formula	space group	system	method	migration barrier [eV]
CaNb4O11	P6322, #182	calcium vacancy diffusion, ion charge: 2, path: the easiest	ML-r²SCAN on a learned potential's paths	1.8